# Properties predicted by machine learning for real and hypothetical materials (not calculations)

Within ML-HSE06, Rb2Ni3F8 (space group C2/m) is found to have a clamped-ion polarisability of 14 Å³ per formula unit. Within ML-r2SCAN, MgZrV8Pt (space group P6/mmm) is found to have a highest magnetic moment on any atom of 0.9 Bohr magnetons. Within ML-r2SCAN, Ir3S4 (space group P6_3/m) is found to have a constant-volume specific heat (Cv, 298 K) of 0.22 J/g·K. KAgPoI6 (space group Fm-3m) was studied in ML-r²SCAN+SOC, where its r2SCAN+SOC band gap equals 0.9 eV. CaO-GeO2 glass (molar ratio 91:9) was studied in ML-r²SCAN with HSE06's shift (remark: a learned potential made the glass; this method failed a lab check), where its refractive index at 633 nm equals 1.85. Y2Ti3 (space group P4/mmm) was studied in ML-r2SCAN, where its minimum unscreened plasma energy over polarizations equals 1.4 eV. Within ML-r2SCAN, TiCuSiP (space group P4/nmm) is found to have an imaginary part of the dielectric constant due to interband transitions at 1 eV of 30. SrCoZnIn (space group R3m) was studied in ML-r2SCAN, where its R(550 nm) equals 55 %.